Machine-learning estimates, not calculations

Compound  Functional  Remark  Work of separation W_sep [J/m^2]
Al(001) on TaN-ended TaN(10−11) (tungsten carbide structure)  ML-r²SCAN+rVV10  this method has passed no lab check, and failed one on pairs that react  3
hexagonal NbSi₂(0001) grown on cubic Pd(111)  ML-r²SCAN+rVV10  -  4.9
cubic TaIr₃(111) grown on cubic BaO(100)  ML-r²SCAN+rVV10  this method failed a lab check: work of separation  1.3
F-43m GaAs(111)B on R-3m TlErS2(0001)  ML-r²SCAN+rVV10  -  0.4
Pm-3m SmRh(110) on P-31m Li2ZrF6(10-10)  ML-r²SCAN+rVV10  this method failed a lab check: work of separation  0.8
rhombohedral RbTmS₂(101̄4) grown on trigonal Mg₃Sb₂(0001)  ML-r²SCAN+rVV10  -  0.9
orthorhombic Pt₂Ge₃(001) grown on hexagonal ScB₂(112̄0)  ML-r²SCAN+rVV10  -  3.6
hexagonal AlTi₄N₃(0001) grown on cubic RuAl(110)  ML-r²SCAN+rVV10  -  5.3
cubic HoRh(110) grown on cubic Al(100)  ML-r²SCAN+rVV10  -  3
rhenium diboride-structured ReB₂(101̄0)/Zr(0001) interface  ML-r²SCAN+rVV10  this method has passed no lab check, and failed one on pairs that react  5.5
I4/mcm Ta2B(001) on P-4m2 InGaAs2(100) [zincblende (110)]  ML-r²SCAN+rVV10  this method failed a lab check: work of separation  2.7
rhombohedral MoB₂(101̄4) grown on cubic Pd(100)  ML-r²SCAN+rVV10  -  4.1
hexagonal BN(0001) grown on orthorhombic Sb₂S₃(100)  ML-r²SCAN+rVV10  -  0.2
tetragonal Fe₂B(001) grown on cubic Mo₃Ge(110)  ML-r²SCAN+rVV10  -  4.9
cubic PrMg(110) grown on tetragonal NbPd₃(112)  ML-r²SCAN+rVV10  -  3
cubic Cu(110) grown on cubic V₃Sn(110)  ML-r²SCAN+rVV10  -  4.3
Ta(110) on Al2SiO5(101) (andalusite structure)  ML-r²SCAN+rVV10  this method failed a lab check: a work of adhesion's change between two substrates  1.6
monoclinic CuAl(101̄) grown on cubic HoTl(110)  ML-r²SCAN+rVV10  -  2.3
Sc-terminated aluminium diboride-structured ScB₂(112̄1)/Ni(001) interface  ML-r²SCAN+rVV10  this method has passed no lab check, and failed one on pairs that react  3.9
orthorhombic SiS₂(010) grown on rhombohedral RbLuO₂(0001)  ML-r²SCAN+rVV10  -  0.2
tetragonal CoPt(100) grown on cubic NdZn(110)  ML-r²SCAN+rVV10  -  4
tetragonal Ni₃P(110) grown on tetragonal TiAl(110)  ML-r²SCAN+rVV10  -  3.5
P63/mmc V2AlC(10-10) on Fm-3m InTe(111)  ML-r²SCAN+rVV10  -  1.1
orthorhombic BaAg₂(112) grown on orthorhombic RuSb₂(010)  ML-r²SCAN+rVV10  this method failed a lab check: work of separation  1.4
Ti(0001) on MgWO4(−111) (wolframite structure)  ML-r²SCAN+rVV10  this method failed a lab check: a work of adhesion's change between two substrates  3.5
cubic YbHg(110) grown on hexagonal SrIn₂P₂(0001)  ML-r²SCAN+rVV10  this method failed a lab check: work of separation  2
orthorhombic BaAg₂(011) grown on trigonal MgO₂H₂(0001)  ML-r²SCAN+rVV10  this method failed a lab check: work of separation  0.6
monoclinic NbSe₃(101̄) grown on hexagonal Zn(0001)  ML-r²SCAN+rVV10  -  0.4
orthorhombic HfGe₂(021) grown on cubic K₂Te(110)  ML-r²SCAN+rVV10  this method failed a lab check: work of separation  0.6
cubic Rh(100) grown on monoclinic Ag₂ZnSiO₄(010)  ML-r²SCAN+rVV10  this method failed a lab check: work of separation  2.1
cubic ThRh₃(110) grown on hexagonal C(0001)  ML-r²SCAN+rVV10  -  1.2
cubic LaCd(100) grown on cubic ZrB₁₂(100)  ML-r²SCAN+rVV10  -  3.3